Neural-network predictions for possibly hypothetical materials (not calculations)

With ML-r²SCAN, we obtain for Cu2 Pt3 Sc2 (space group C2/m, no. 12) a reflectance (550 nm) of 50.8 %. Calculations on Ba3 Ca5 N4 Pd1 Ti3 (space group I4/mmm, no. 139) with ML-r²SCAN yield a reflectance (550 nm) of 32.0 %.